Surrogate-model predictions

ML-predicted HSE06 run on α-quartz SiO2, 1NN complex of the Ga_Si substitutional defect with the I_O substitutional defect (remark: shallow levels aren't counted) finished: E(+1/0) − E_VBM = 1.96 eV
estimated HSE06 run on wurtzite ZnO (P63mc), Ge on Zn's site next to Sn on Zn's site finished: fixed-charge binding energy for Ge_Zn(+1) + Sn_Zn(+1) → Ge_Zn–Sn_Zn(+2) = 0.19 eV